| crystal | space group | theory | phonon-limited resistivity at 300 K [μΩ cm] |
|---|---|---|---|
| Bi₃ScS₂ | Pc, #7 | ML-PBEsol | 44 |
| Zr2AgB3 | R3m | ML-PBEsol | 22 |